Surrogate-model predictions

{"formula": "rutile SnO2", "case": "Y_Sn substitution beside Mg at a Sn site", "xc": "ML-estimated HSE06", "remark": "shallow levels aren't counted", "ε(0/-1) − E_V [eV]": 1.18}
{"formula": "hafnon, HfSiO4", "case": "Ga_Hf-Zn_Hf complex", "xc": "ML-estimated HSE06", "remark": "shallow levels aren't counted", "ε(-2/-3) above the valence band maximum [eV]": 1.78}
{"formula": "rock-salt MgO", "case": "chlorine at an oxygen site paired with chlorine at an oxygen site", "xc": "ML-estimated HSE06", "remark": "shallow levels aren't counted", "+1/0 level, VBM-referenced [eV]": 6.53}
{"formula": "theta-Al2O3", "sg": "C2/m", "case": "Ni atom occupying an Al site next to an O vacancy", "xc": "ML-estimated HSE06", "remark": "shallow levels aren't counted", "E(+1/0) − E_VBM [eV]": 3.75}
{"formula": "β-Ga2O3", "case": "Re_Ga-H_i pair", "xc": "ML-predicted HSE06", "remark": "shallow levels aren't counted", "ε(+4/+3) above the valence band maximum [eV]": 1.17}
{"formula": "zinc-blende GaP", "case": "first-neighbour pair formed by Zn occupying one Ga site and the C_Ga substitutional defect", "xc": "ML-estimated HSE06", "remark": "shallow levels aren't counted", "transition level above valence band (-1/-2) [eV]": 1.99}
{"formula": "wurtzite AlN", "sg": "P63mc", "case": "first-neighbour pair formed by the Si_N substitutional defect and Sn substituting for Al", "xc": "ML-HSE06", "remark": "shallow levels aren't counted", "energy of the 0/-2 transition above the valence band top [eV]": 5}
{"formula": "silicon", "case": "complex of Cr at an interstitial site and the P_Si substitutional defect at nearest-neighbour separation", "xc": "ML-HSE06", "remark": "shallow levels aren't counted", "transition level above valence band (+2/+1) [eV]": 0.57}
{"formula": "α-quartz SiO2", "case": "complex of magnesium on the silicon site and scandium replacing a silicon atom", "xc": "ML-estimated HSE06", "remark": "shallow levels aren't counted", "(+1/0) level measured from the valence band maximum [eV]": 0.46}
{"formula": "wurtzite ZnO", "case": "interstitial Li atom directly beside an interstitial Co atom", "xc": "ML-predicted HSE06", "remark": "shallow levels aren't counted", "transition level above valence band (+3/+2) [eV]": 0.8}
{"formula": "monoclinic HfO2", "sg": "P21/c", "case": "Na on Hf's site next to interstitial F", "xc": "estimated HSE06", "remark": "shallow levels aren't counted", "energy of the -1/-2 transition above the valence band top [eV]": 1.26}
{"formula": "zinc-blende GaAs", "case": "P on As's site next to interstitial Cr", "xc": "ML-estimated HSE06", "remark": "shallow levels aren't counted", "transition level above valence band (+2/+1) [eV]": 0.08}